Estimated by a model fitted to DFT

With ML-HSE06, we obtain for Cd substituting for Hf in the first coordination shell of a single K atom replacing Hf in monoclinic HfO2 (space group P21/c) (remark: shallow levels aren't counted) a thermodynamic charge transition level (0/-1) from the valence band of 0.95 eV.